According to ML-HSE06 + SOC, the AlAs/InP heterojunction grown on InP(001) (remark: this method failed a lab check) has an E_v(first layer) - E_v(second layer) of 0.07 eV.
According to ML-HSE06 + SOC, the GaAs1−xPx (x = 0.1875)/InxAl1−xP (x = 0.75) heterojunction grown on GaP(001) (remark: this method failed a lab check) has an E_v(first layer) - E_v(second layer) of 0.42 eV.